# Neural-network predictions for materials that may not exist

We ran ML-r2SCAN+rVV10 with HSE06 band edges on the AlInP2(112) [zincblende (110)]/Cu2S(101) heterojunction and found that its valence band offset E_v(AlInP2) − E_v(Cu2S) is -0.18 eV. We ran ML-r2SCAN+rVV10 with HSE06 band edges on the cubic CdSe(110)/MgTiO3(10-14) heterojunction, fit 2 and found that its valence band offset E_v(CdSe) − E_v(MgTiO3) is 2.48 eV. We ran ML-r2SCAN+rVV10 with HSE06 band edges on the Li2S(110)/Si(100) heterojunction, fit 2 and found that its valence band offset E_v(Li2S) − E_v(Si) is -2.52 eV. We ran ML-r2SCAN+rVV10 with HSE06 band edges on the RbTmO2(0001)/BAs(110) heterojunction (remark: 4f levels left out) and found that its valence band offset E_v(RbTmO2) − E_v(BAs) is 0.08 eV. We ran ML-r2SCAN+rVV10 with HSE06 band edges on R-3m B6As(10-11) on F-43m ZnTe(110) and found that its valence band offset E_v(B6As) − E_v(ZnTe) is -0.66 eV. When the SnSe(010) (Cmcm)/AlN(10-10) heterojunction is calculated with ML-r2SCAN+rVV10 with HSE06 band edges, the valence band offset E_v(SnSe) − E_v(AlN) is 2.42 eV. When I-42m Cu2CdGeSe4(103) on P-43m Cu3TaSe4(110) is calculated with ML-r2SCAN+rVV10 with HSE06 band edges, the valence band offset E_v(Cu2CdGeSe4) − E_v(Cu3TaSe4) is 0.25 eV. When the RbErO2(10-14)/RaF2(110) heterojunction is calculated with ML-r2SCAN+rVV10 with HSE06 band edges (remark: 4f levels left out), the valence band offset E_v(RbErO2) − E_v(RaF2) is 3.52 eV. When the SrBi2O4(100)/AlAs(100) heterojunction is calculated with ML-r2SCAN+rVV10 with HSE06 band edges, the valence band offset E_v(SrBi2O4) − E_v(AlAs) is -2.14 eV. We ran ML-r2SCAN+rVV10 with HSE06 band edges on the MgS(100)/Sm2O2S(01-11) heterojunction (remark: 4f levels left out) and found that its valence band offset E_v(MgS) − E_v(Sm2O2S) is 0.23 eV. When the BaCl2(001)/cubic C(111) heterojunction is calculated with ML-r2SCAN+rVV10 with HSE06 band edges, the valence band offset E_v(BaCl2) − E_v(C) is -0.86 eV. When Pbcm CaNb2O4(010) on P63/mmc MoSe2(0001) is calculated with ML-r2SCAN+rVV10 with HSE06 band edges, the valence band offset E_v(CaNb2O4) − E_v(MoSe2) is 1.02 eV.